These calculated values have been blurred a little, so none is exact.

Q: What is the approximate DFT-r2SCAN shift of the band offsets (Si0.75Ge0.25 less Si) for C replacing Ge or Si at the interface between Si0.75Ge0.25 and the Si(110) substrate (impurity sheet density 0.6×10¹⁴ cm⁻²) (remark: the alloy is an ordered stand-in)? A: 0.01 eV.
Going by approximate DFT-r2SCAN, the shift of the band offsets (In0.5Al0.5P less In0.5Ga0.5P) for In0.5Al0.5P on (001) In0.5Ga0.5P with Bi substitution for P at the interface (impurity sheet density 1.55×10¹⁴ cm⁻²) should be -0.01 eV.
Based on approximate DFT-r2SCAN, the shift of the band offsets (In0.5Al0.5P less In0.5Ga0.5P) for Bi in place of P at the interface of In0.5Al0.5P on In0.5Ga0.5P(001) (1.55×10¹⁴ per cm²) is estimated at about 0.0 eV.
The shift of the band offsets (Si0.5Ge0.5 less Si) that approximate DFT-r2SCAN assigns to C in place of Ge or Si at the interface of Si0.5Ge0.5 on Si(110) (0.6×10¹⁴ per cm²) (remark: the alloy is an ordered stand-in) is about 0.00 eV.
Property: shift of the band offsets (AlAs less GaAs); system: boron sitting on aluminum or gallium sites where the AlAs layer meets the underlying GaAs(001) (impurity sheet density 1.56×10¹⁴ cm⁻²); approximate DFT-r2SCAN value: -0.02 eV.
In the case of the Ge/Si(001) heterojunction with O incorporated interstitially at the interface (impurity sheet density 1.69×10¹⁴ cm⁻²) (remark: a nearly equal site gives another shift), the shift of the band offsets (Ge less Si) from approximate DFT-HSE06 is 0.09 eV.
Within the approximate DFT-r2SCAN approximation, the shift of the band offsets (Si0.75Ge0.25 less Si) for C replacing Ge or Si at the interface between Si0.75Ge0.25 and the Si(110) substrate (impurity sheet density 1.19×10¹⁴ cm⁻²) (remark: the alloy is an ordered stand-in) takes the value about -0.03 eV.
The table lists the approximate DFT-r2SCAN shift of the band offsets (AlAs less GaAs) for interstitial H at the AlAs/GaAs(001) interface (impurity sheet density 1.56×10¹⁴ cm⁻²) (remark: a nearly equal site gives another shift) as about -0.08 eV.
For the shift of the band offsets (Si0.75Ge0.25 less Si) of Pb in place of Ge or Si at the interface of Si0.75Ge0.25 on Si(110) (1.19×10¹⁴ per cm²) (remark: the alloy is an ordered stand-in), approximate DFT-HSE06 yields about 0.0 eV.
The approximate DFT-r2SCAN result for the shift of the band offsets (Si less Si0.75Ge0.25) of the Si/Si0.75Ge0.25(001) heterostructure with C replacing an interfacial Ge or Si atom (impurity sheet density 1.66×10¹⁴ cm⁻²) (remark: the alloy is an ordered stand-in) is 0.01 eV.
